ML-r²SCAN gives orthorhombic La2Zn5Si in Cmcm a solar-weighted absorptance of an optically thick sample of 43 %. ML-r²SCAN predicts that tetragonal ruthenium sesquisilicide in P-4c2 has a frequency of the highest phonon mode of 525 cm-1. ML-r²SCAN predicts that a (001)-oriented orthorhombic copper(I) selenocyanate surface in Cmcm (from the bulk band edges) has an EA of 3.4 eV. ML-r²SCAN gives Ta3Nb3ZnSbAu4 in R32 a resistivity–mean free path product (ρλ) of 22 ×10⁻¹⁶ Ω m². ML-r²SCAN shifted to the HSE06 gap predicts that monoclinic Na5GaGe2 in P21/m has an E_onset (direct absorption, α = 1/μm) of 0.8 eV. ML-r²SCAN predicts that orthorhombic Sc6Co2Ru in Immm has a visible light transmission (VLT) through a 10 nm film of 20 %. ML-r²SCAN+rVV10 gives monoclinic niobium trisulfide in P21/m (temperature: 300 K) a median velocity of the phonons responsible for heat conduction of 2.9 km/s. ML-r²SCAN gives rhombohedral ordered Sr0.4Ba0.6 in R-3m a single-crystal elastic constant C12 of 5 GPa. ML-r²SCAN gives CdHf4Co5 in P4/mmm a ρ of 12 g/cm3. ML-r²SCAN+U predicts that monoclinic HgNiAs2O7 in C2 (temperature: 300 K) has an anharmonic linewidth/frequency (heat-capacity-weighted, %) of 4.1. ML-r²SCAN gives Mg16InZr18N36 in P3m1 a Young's modulus (Y) of 287 GPa. ML-r²SCAN+rVV10 predicts that triclinic PH4Al(CSe3)(SeH)2 in P-1 has a minimum lattice thermal conductivity κ_min of 0.42 W/(m·K). ML-r²SCAN gives orthorhombic Eu3SbAs4 in Cmmm a CIE 1976 lightness of 68. ML-r²SCAN predicts that V2Ni14SbPt6Rh in Amm2 has a ρλ product along the least favorable axis of 24 ×10⁻¹⁶ Ω m². ML-HSE06 predicts that a (201)-oriented orthorhombic CaSi2O5 surface in Pbam (from the bulk band edges) has an EA of 0.6 eV. ML-HSE06+SOC gives an In0.25Ga0.75As/In0.875Ga0.125As heterostructure grown on InP(001) an estimated bandgap of In0.25Ga0.75As of 0.6 eV.